## La0.5Bi0.5Ga0.5Sc0.5O3/LaAl0.75Lu0.25O3 on SrTiO3(001)
an ML model of a dielectric-dependent hybrid + spin-orbit coupling results
remark: this method failed a lab check
conduction band discontinuity ΔE_c (positive if higher in LaAl0.75Lu0.25O3): 1.7 eV

## β-Ga2O3/β-(Al0.75Ga0.25)2O3 heterojunction (substrate: β-Al1.5In0.5O3(010))
an ML model of a dielectric-dependent hybrid + spin-orbit coupling results
remark: this method failed a lab check
conduction band discontinuity ΔE_c (positive if higher in β-Al1.5Ga0.5O3): 1.5 eV

## Sr0.5Pb0.5HfO3/NaSbO3 heterojunction (substrate: KTa0.5Nb0.5O3(001))
an ML model of a dielectric-dependent hybrid + spin-orbit coupling results
remark: this method failed a lab check
conduction band discontinuity ΔE_c (positive if higher in NaSbO3): -2.5 eV

## NaNbO3/PbTiO3 heterojunction (substrate: KTaO3(001))
an ML model of a dielectric-dependent hybrid + spin-orbit coupling results
remark: this method failed a lab check
conduction band discontinuity ΔE_c (positive if higher in PbTiO3): 0.2 eV

## LaScO3/AgTa0.75Sb0.25O3 on SrTiO3(001)
an ML model of a dielectric-dependent hybrid + spin-orbit coupling results
remark: this method failed a lab check
conduction band discontinuity ΔE_c (positive if higher in AgTa0.75Sb0.25O3): -2.5 eV

## SrHf0.75Ti0.25O3/SrZr0.5Hf0.5O3 heterojunction (substrate: LaScO3(001))
an ML model of a dielectric-dependent hybrid + spin-orbit coupling results
remark: this method failed a lab check
conduction band discontinuity ΔE_c (positive if higher in SrZr0.5Hf0.5O3): 1.0 eV

## LaAl0.75Lu0.25O3/NaSbO3 heterojunction (substrate: SrTiO3(001))
an ML model of a dielectric-dependent hybrid + spin-orbit coupling results
remark: this method failed a lab check
conduction band discontinuity ΔE_c (positive if higher in NaSbO3): -3.6 eV

## CaSnO3/SrHf0.75Sn0.25O3 heterojunction (substrate: BiAl0.75Lu0.25O3(001))
an ML model of a dielectric-dependent hybrid + spin-orbit coupling results
remark: this method failed a lab check
conduction band discontinuity ΔE_c (positive if higher in SrHf0.75Sn0.25O3): 1.7 eV

## β-Al0.25In0.25Ga1.5O3/β-Al0.5In0.5GaO3 heterojunction (substrate: β-Ga2O3(−201))
an ML model of a dielectric-dependent hybrid + spin-orbit coupling results
remark: this method failed a lab check
conduction band discontinuity ΔE_c (positive if higher in β-Al0.5In0.5GaO3): 0.0 eV

## K0.5Na0.5Ta0.25Nb0.75O3/AgTa0.25Sb0.75O3 on SrHf0.5Ti0.5O3(001)
an ML model of a dielectric-dependent hybrid + spin-orbit coupling results
remark: this method failed a lab check
conduction band discontinuity ΔE_c (positive if higher in AgTa0.25Sb0.75O3): -0.6 eV

## β-(Al0.375Ga0.625)2O3/β-Al0.5In0.5GaO3 heterojunction (substrate: β-In0.25Ga1.75O3(010))
an ML model of a dielectric-dependent hybrid + spin-orbit coupling results
remark: this method failed a lab check
conduction band discontinuity ΔE_c (positive if higher in β-Al0.5In0.5GaO3): -0.8 eV

## BaZr0.5Sn0.5O3/BaTiO3 heterojunction (substrate: SrHf0.75Ti0.25O3(001))
an ML model of a dielectric-dependent hybrid + spin-orbit coupling results
remark: this method failed a lab check
conduction band discontinuity ΔE_c (positive if higher in BaTiO3): -2.7 eV

## SrTiO3/Sr0.5Pb0.5TiO3 heterojunction (substrate: BiAl0.25Sc0.75O3(001))
an ML model of a dielectric-dependent hybrid + spin-orbit coupling results
remark: this method failed a lab check
conduction band discontinuity ΔE_c (positive if higher in Sr0.5Pb0.5TiO3): -0.1 eV

## β-AlIn0.5Ga0.5O3/β-(In0.125Ga0.875)2O3 heterojunction (substrate: β-Al1.5In0.5O3(001))
an ML model of a dielectric-dependent hybrid + spin-orbit coupling results
remark: this method failed a lab check
conduction band discontinuity ΔE_c (positive if higher in β-In0.25Ga1.75O3): -0.3 eV

## Ba0.5Sr0.5HfO3/BaSn0.25Ti0.75O3 heterojunction (substrate: KTaO3(001))
an ML model of a dielectric-dependent hybrid + spin-orbit coupling results
remark: this method failed a lab check
conduction band discontinuity ΔE_c (positive if higher in BaSn0.25Ti0.75O3): -2.0 eV

## La0.5Bi0.5InO3/AgNbO3 heterojunction (substrate: LaIn0.5Lu0.5O3(001))
an ML model of a dielectric-dependent hybrid + spin-orbit coupling results
remark: this method failed a lab check
conduction band discontinuity ΔE_c (positive if higher in AgNbO3): -1.6 eV

## CaSnO3/CaTiO3 heterojunction (substrate: CaTiO3(001))
an ML model of a dielectric-dependent hybrid + spin-orbit coupling results
remark: this method failed a lab check
conduction band discontinuity ΔE_c (positive if higher in CaTiO3): -0.6 eV

## SrSn0.25Ti0.75O3/AgTa0.5Nb0.5O3 heterojunction (substrate: PbSnO3(001))
an ML model of a dielectric-dependent hybrid + spin-orbit coupling results
remark: this method failed a lab check
conduction band discontinuity ΔE_c (positive if higher in AgTa0.5Nb0.5O3): -0.3 eV

## β-Al1.5In0.25Ga0.25O3/β-Al0.25In0.25Ga1.5O3 heterojunction (substrate: β-Ga2O3(010))
an ML model of a dielectric-dependent hybrid + spin-orbit coupling results
remark: this method failed a lab check
conduction band discontinuity ΔE_c (positive if higher in β-Al0.25In0.25Ga1.5O3): -1.0 eV

## LaScO3/PbSnO3 heterojunction (substrate: Sr0.5Pb0.5HfO3(001))
an ML model of a dielectric-dependent hybrid + spin-orbit coupling results
remark: this method failed a lab check
conduction band discontinuity ΔE_c (positive if higher in PbSnO3): -2.6 eV

## NaTa0.25Nb0.75O3/SrTiO3 heterojunction (substrate: SrTiO3(001))
an ML model of a dielectric-dependent hybrid + spin-orbit coupling results
remark: this method failed a lab check
conduction band discontinuity ΔE_c (positive if higher in SrTiO3): 0.3 eV

## CaSn0.5Ge0.5O3/AgTaO3 heterojunction (substrate: SrTiO3(001))
an ML model of a dielectric-dependent hybrid + spin-orbit coupling results
remark: this method failed a lab check
conduction band discontinuity ΔE_c (positive if higher in AgTaO3): -0.3 eV

## YInO3/SrZrO3 on Sr0.5Pb0.5SnO3(001)
an ML model of a dielectric-dependent hybrid + spin-orbit coupling results
remark: this method failed a lab check
conduction band discontinuity ΔE_c (positive if higher in SrZrO3): 0.5 eV

## SrHfO3/LaAl0.25Sc0.75O3 heterojunction (substrate: CaZrO3(001))
an ML model of a dielectric-dependent hybrid + spin-orbit coupling results
remark: this method failed a lab check
conduction band discontinuity ΔE_c (positive if higher in LaAl0.25Sc0.75O3): 0.5 eV

## LaScO3/NaSbO3 heterojunction (substrate: SrTiO3(001))
an ML model of a dielectric-dependent hybrid + spin-orbit coupling results
remark: this method failed a lab check
conduction band discontinuity ΔE_c (positive if higher in NaSbO3): -3.7 eV

## NaSbO3/SrHf0.25Ti0.75O3 heterojunction (substrate: SrTiO3(001))
an ML model of a dielectric-dependent hybrid + spin-orbit coupling results
remark: this method failed a lab check
conduction band discontinuity ΔE_c (positive if higher in SrHf0.25Ti0.75O3): 1.4 eV

## KNbO3/Sr0.5Pb0.5HfO3 heterojunction (substrate: SrSnO3(001))
an ML model of a dielectric-dependent hybrid + spin-orbit coupling results
remark: this method failed a lab check
conduction band discontinuity ΔE_c (positive if higher in Sr0.5Pb0.5HfO3): 2.0 eV

## La0.5Y0.5GaO3/BaSnO3 heterojunction (substrate: NaNbO3(001))
an ML model of a dielectric-dependent hybrid + spin-orbit coupling results
remark: this method failed a lab check
conduction band discontinuity ΔE_c (positive if higher in BaSnO3): -2.7 eV

## La0.5Y0.5Al0.25Sc0.75O3/SrSnO3 heterojunction (substrate: Sr0.5Pb0.5Zr0.25Hf0.75O3(001))
an ML model of a dielectric-dependent hybrid + spin-orbit coupling results
remark: this method failed a lab check
conduction band discontinuity ΔE_c (positive if higher in SrSnO3): -2.7 eV

## Sr0.5Pb0.5Zr0.25Hf0.75O3/Ba0.5Ca0.5Zr0.25Hf0.75O3 heterojunction (substrate: SrZr0.5Hf0.5O3(001))
an ML model of a dielectric-dependent hybrid + spin-orbit coupling results
remark: this method failed a lab check
conduction band discontinuity ΔE_c (positive if higher in Ba0.5Ca0.5Zr0.25Hf0.75O3): 0.4 eV

## KTaO3/CaSn0.5Ge0.5O3 heterojunction (substrate: Ba0.5Pb0.5TiO3(001))
an ML model of a dielectric-dependent hybrid + spin-orbit coupling results
remark: this method failed a lab check
conduction band discontinuity ΔE_c (positive if higher in CaSn0.5Ge0.5O3): 0.3 eV

## Sr0.5Ca0.5Zr0.75Sn0.25O3/Ba0.5Sr0.5HfO3 heterojunction (substrate: KNbO3(001))
an ML model of a dielectric-dependent hybrid + spin-orbit coupling results
remark: this method failed a lab check
conduction band discontinuity ΔE_c (positive if higher in Ba0.5Sr0.5HfO3): -0.3 eV